Output of a DFT surrogate for materials that may not exist (not first-principles results)

* ordered As₀.₅P₀.₅Pt₅Au (P6₃/mcm): ML-r²SCAN interband ε2 (0.5 eV) 108
* Ag₃AuBa₂Cr₄ (P4̄m2): ML-r²SCAN interband ε2 (0.5 eV) 44.1
* AsLaRh₃ (I4mm): ML-r²SCAN interband ε2 (0.5 eV) 49
* Au₈Pd₃Y₃ (Immm): ML-r²SCAN interband ε2 (0.5 eV) 83
* In₃Nb₁₂Si (Pmmm): ML-r²SCAN interband ε2 (0.5 eV) 111
* ScTi3Sn2O2 (P3m1): ML-r²SCAN interband ε2 (0.5 eV) 59
* CaGa₆Rh₄Sc₃Zn₂ (P4/mmm): ML-r²SCAN interband ε2 (0.5 eV) 67
* FGaMg₂Pt (I4mm): ML-r²SCAN interband ε2 (0.5 eV) 19.7
* AlCaLa₂ (I4/mmm): ML-r²SCAN interband ε2 (0.5 eV) 59
* Y2Cu2Zn (P4/mbm): ML-r²SCAN interband ε2 (0.5 eV) 81
* Mn₃Ni₅ (Cmcm): ML-r²SCAN interband ε2 (0.5 eV) 56
* ordered IrGe₀.₂₅Si₀.₇₅ (Pm): ML-r²SCAN interband ε2 (0.5 eV) 18.5
* Au₅Cu₄Ga₂ (Cmm2): ML-r²SCAN interband ε2 (0.5 eV) 136
* AuRb₄Rh₃ (Pmmm): ML-r²SCAN interband ε2 (0.5 eV) 11.5
* AgCa₂In₃Zn₄ (P4̄m2): ML-r²SCAN interband ε2 (0.5 eV) 65
* Bi₂InMg₇ (C2/m): ML-r²SCAN interband ε2 (0.5 eV) 46